| Formula | Symmetry | Case | Method | Remark | ε(+/0) − Ev [eV] |
|---|---|---|---|---|---|
| Si₃ZrO₈ | P1 | zirconium interstitial (Zrᵢ) | ML-r²SCAN with HSE06 band edges | further charges may be stable | 5.25 |